According to ML-DFT (r2SCAN), Ba₈Ti₃Zr₅O₂₄ [P2₁] has a static εr of 70.

At the ML-DFT (r2SCAN) level, SrMg₂Ac₂N₄ [C2/m] shows an estimated bandgap of 0.95 eV.

At the ML-r²SCAN+rVV10 with HSE06 band edges level, In on Cd's site in CdZn3Se4 [P-4m2] (remark: further charges may be stable) shows a donor level (+/0) above Ev of 2.08 eV.

At the ML-r²SCAN with HSE06's shift level, 78TiO₂–9.8Ta₂O₅–8.5Nb₂O₅–3.7Al₂O₃ glass (mol%) (remark: a learned potential made the glass; this method failed a lab check) shows an estimated optical gap E_opt from Tauc extrapolation of 4.11 eV.